Estimated by a model fitted to DFT

ML-r²SCAN+rVV10 run on Pnma Ni2Si(101) on Pm-3m SmRh(111) finished: work of separation = 3.47 J/m²
ML-r²SCAN+rVV10 run on tetragonal MoSi2(001) on top of cubic AlP(111)B (remark: this method failed a lab check: work of separation) finished: work of separation = 1.55 J/m²
ML-r²SCAN+rVV10 run on tetragonal MnGa(001) on top of hexagonal WC(10-10) finished: work of separation = 4.68 J/m²
ML-r²SCAN+rVV10 run on cubic ZrC(100) on top of orthorhombic Rb2PtS2(001) (remark: this method failed a lab check: work of separation) finished: work of separation = 0.38 J/m²
ML-r²SCAN+rVV10 run on Fm-3m K2SnCl6(110) on Pm-3m Ca3SnO(110) finished: work of separation = 1.38 J/m²
ML-r²SCAN+rVV10 run on tetragonal YSi2(101) on top of tetragonal AuI(001) (remark: this method failed a lab check: work of separation) finished: work of separation = 0.89 J/m²
ML-r²SCAN+rVV10 run on hexagonal WB2(0001) on top of cubic CuBr(111)A (remark: this method failed a lab check: work of separation) finished: work of separation = 1.9 J/m²
ML-r²SCAN+rVV10 run on trigonal Rb2PtC2(11-20) on top of cubic ZnS(110) finished: work of separation = 0.68 J/m²
ML-r²SCAN+rVV10 run on cubic ZrW2(110) on top of cubic SiC2N4(110) (remark: this method failed a lab check: work of separation) finished: work of separation = 1.92 J/m²
ML-r²SCAN+rVV10 run on hexagonal LaZn5(11-21) on top of orthorhombic OsSb2(010) (remark: this method failed a lab check: work of separation) finished: work of separation = 1.78 J/m²
ML-r²SCAN+rVV10 run on tetragonal Ni3P(110) on top of monoclinic Sr2Ru3O10(100) finished: work of separation = 1.33 J/m²
ML-r²SCAN+rVV10 run on tetragonal HfH2(112) on top of rhombohedral Bi(01-12) finished: work of separation = 1.62 J/m²
ML-r²SCAN+rVV10 run on Na(110) on Ta-ended TaN(10−12) (tungsten carbide structure) (remark: this method has passed no lab check, and failed one on pairs that react) finished: work of separation = 1.45 J/m²
ML-r²SCAN+rVV10 run on tetragonal TiAlN2(001) [rock salt (100)] on top of tetragonal Rb2CaH4(001) (remark: this method failed a lab check: work of separation) finished: work of separation = 0.56 J/m²
ML-r²SCAN+rVV10 run on cubic LuMg(100) on top of tetragonal Ba2ZrS4(001) (remark: this method failed a lab check: work of separation) finished: work of separation = 1.26 J/m²
ML-r²SCAN+rVV10 run on cubic Ba3SnO(110) on top of cubic PrMg2(110) finished: work of separation = 0.89 J/m²